Estimates, from a fitted model

# ML-estimated phonon thermal conductivity [W/(m K)]; ML-estimated elastic modulus [GPa]
Pt0.99Rh0.01As2 = 19.0 234
Al2GeS4 = 3.50 57
TbAgSe2 = 0.87 63
Li2CaGeTe4 = 0.78 27.6
Al2Ag2TeSe3 = 0.68 47.9
ZrCo0.8SbIr0.2 = 10.2 199
ZrNiBi = 4.40 134
Sn1.03S0.2Te0.8 = 1.10 52
Bi2YbZn2 = 2.15 49.7
MgCoAs (Pnma, no. 62) = 3.49 125
TiFe1.7Ni0.3Al = 15.8 283
Ta0.81Fe0.8Co0.2Sb = 4.22 207
Tb2Cd3Ni2 = 2.83 83
Ba2Ru25P12 = 4.32 228
AgBTe2 = 1.64 57
Tb2Gd4CoS10 = 1.42 93
BaSi7P10 = 5.2 91
Ti2VGa8Ru = 3.86 173
SnSb2Te3.4S0.6 = 0.480 47.3
GeSeS (P-3m1, no. 164) = 3.53 32.0
TbGaPt4 = 2.54 183
CsF3C2S3 = 0.87 12.4
CaCo1.683Mn0.187As2 = 3.48 99
GeTe3As = 0.78 40.2
Pr0.9Fe3.2Rh0.8Sb12 = 1.18 133
Pb0.7Ag0.3Se = 0.61 47.6
Li2HgSnTe4 = 0.77 26.9
NdPd3Se4 (Pm-3n) = 2.31 75
Ag2Ge4Bi9Sb3S24 = 0.63 48.9
AgGa0.92Al0.08Te2 (I-42d, no. 122) = 1.28 47.7
NbFeSn = 6.1 178